Na0.5K0.5NbO3/KNb0.5Ta0.5O3 interface, strained to La0.5Y0.5ScO3 (001) by an ML model of a dielectric-dependent hybrid + spin-orbit coupling (remark: this method failed a lab check) → conduction band lineup (KTa0.5Nb0.5O3 measured from K0.5Na0.5NbO3) 0.19 eV
Hf7MoO16 (P1) by ML-r²SCAN → ΔHf -3.57 eV per atom
GeTa2O7 (Pnna), O vacancy by ML-r2SCAN with HSE06 band edges (remark: further charges may be stable) → trap level Et − Ev (0/-) 4.12 eV
Ca6Ta3Ag9Pt2O22 (C2/m), for T = 300 K by ML-r2SCAN+U → lattice thermal conductivity κl in the absence of isotopic disorder 4.6 W/(m K)
Al4SiS4 (Cc) by ML-r2SCAN+rVV10 (remark: without LO-TO splitting) → highest Γ-point phonon frequency 527 cm⁻¹
a-HfSiO4–Si3Pt interface by ML-r²SCAN (remark: a learned potential made the glass) → work of separation with slabs frozen at the interface geometry 1.28 J m⁻²
Ru solute in Al at 700 K by ML-r²SCAN → free energy of solute segregation to grain boundaries -0.48 eV
Y7GaO12 (C2/c) by ML-r²SCAN → estimated bandgap 4.26 eV
Gd2W2O9 (P-1) by ML-r²SCAN → shear modulus μ 55 GPa
Sc7InP6N2 (P-1) by ML-r²SCAN → average electron effective mass 0.70 m_0
amorphous germanium-arsenic-antimony-tellurium-selenium (29 at.% Ge, 4 at.% As, 12 at.% Sb, 35 at.% Te and 20 at.% Se) by ML-r2SCAN+D3 (remark: a learned potential made the glass) → per-atom formation energy -0.02 eV per atom
ScMgAu4Al2 (P4/mmm) by ML-r²SCAN → shear modulus μ 27.7 GPa
MnRh2Hg (P21/m), (20-1)-oriented surface by ML-r²SCAN → E_surf 1.28 J m⁻²
Y6CoGa2 (P-62m), (11-21) surface by ML-r²SCAN → E_surf 1.09 J m⁻²
a-Al2O3–PtRh interface by ML-r²SCAN (remark: a learned potential made the glass) → work of separation with slabs frozen at the interface geometry 1.26 J m⁻²
K2CaGeSe4 (I-42m) by ML-r2SCAN+rVV10 → mh 1.37 m_0
Ba6Ti4Sn2Ir4O19 (I-4m2) by ML-r²SCAN → estimated bandgap 0.12 eV
Sm2BeGa2S7 (P-421m), point defect V_S^×, S-rich regime by ML-r²SCAN → formation energy 2.36 eV
Rb4Cu2HgO4 (C2/m), Rb–Cu antisite pair, charge: 0 by ML-r²SCAN → antisite pair formation energy (nearby sites) 1.78 eV
NiRuSi (P4/nmm), Ru–Si antisite pair, charge: 0 by ML-r²SCAN → antisite pair formation energy (nearby sites) 2.06 eV
a-SiO2–crystalline Ta3Pd interface by ML-r²SCAN (remark: a learned potential made the glass; this method failed a lab check) → effective work function (EWF) 4.13 eV
FeCo3Ni4 (P4/mmm) by ML-r²SCAN → intrinsic resistivity at 300 K 2.64 μΩ-cm
amorphous tantalum-indium-selenium (28 at.% Ta, 24 at.% In and 48 at.% Se) by ML-r2SCAN+rVV10 (remark: a learned potential made the glass) → energy of formation ΔEf -0.55 eV per atom
a-Ge0.566C0.133N0.301:H (17 at.% H, ρ = 2.526 g/cm³) by ML-r²SCAN (remark: a learned potential made the glass) → dielectric constant κ (static) 14.0
Y3LuB4Rh12 (Pm-3m) by ML-r²SCAN → ΔHf -0.81 eV per atom
Cr(110) in contact with α-MoB-structured MoB(112) by ML-r2SCAN+rVV10 (remark: this method failed a lab check) → ideal work of separation (W_sep) 4.48 J m⁻²
Au(001) in contact with SrO-terminated cubic perovskite-structured SrTiO3(001) by ML-r2SCAN+rVV10 with HSE06 band edges → n-type Schottky barrier height 1.93 eV
MoMn2P (Cmcm), (100)-oriented surface by ML-r²SCAN → E_surf 2.07 J m⁻²
Sb2SiO5 (P21) by ML-HSE → ε∞ 3.52
Mo(110) on Li2O(110) (antifluorite structure) by ML-r2SCAN+rVV10 with HSE06 band edges → n-type Schottky barrier height 2.91 eV
TiPtSn(100) [F-43m] contacted by NiAs(10-11) [P63/mmc] by ML-r2SCAN+rVV10 with HSE06 band edges (remark: this method failed a lab check) → n-type Schottky barrier height 0.74 eV
Y21ZrSc7P30 (Pm-3m) by ML-HSE → estimated bandgap 0.00 eV